compound & theory & remark & work per unit area to separate the interface into two free surfaces [J m-2] \\
\hline
YCu$_{5}$(10$\bar{1}$0) [P6/mmm] deposited on Pd(111) [Fm$\bar{3}$m] & ML-r²SCAN+rVV10 & this method failed a lab check & 4.00 \\
TaSe$_{3}$(10$\bar{1}$) [P2$_{1}$/m] deposited on TiN(100) [Fm$\bar{3}$m] & ML-r²SCAN+rVV10 & this method failed a lab check & 0.85 \\